Estimated by a model fitted to DFT

At the ML-predicted HSE06 level, the complex formed by vanadium at an interstitial site and Sc on the In site in CuAu-type In0.5Ga0.5As (modeled as an ordered alloy) shows a complex binding energy (Sc_In× + vanadium_i••• -> (Sc_In-vanadium_i)•••, energy released on pairing) of 0.11 eV.
According to ML-estimated HSE06, interstitial Fe next to interstitial Ni in silicon has a complex binding energy, Fe_i(0) + Ni_i(0) → Fe_i–Ni_i(0) of 0.18 eV.
According to ML-HSE06, the Ag_Hf-Y_Hf pair in ferroelectric orthorhombic HfO2 has a binding energy (positive if they attract) (Ag_Hf(-2) + Y_Hf(-1) → Ag_Hf–Y_Hf(-3)) of -0.15 eV.
At the estimated HSE06 level, a single Y atom replacing Ga next to a single Al atom replacing Zn in InGaZnO4 (P2/m) (an ordered alloy) shows a E_B (neutral) of 0.07 eV.